These calculated values have been blurred a little, so none is exact

Task: estimate the approximate HSE06 result for substitutional Pt on the Si site directly beside one Li atom in an interstitial position in silicon.
Answer: neutral binding energy 1.32 eV

Q: What does approximate HSE06 give for Si on the Hf site next to an O vacancy in o-HfO2 (Pca21)?
A: The defect-pair binding energy for Si_Hf(-2) + v_O(-1) → Si_Hf–v_O(-3) is 1.45 eV.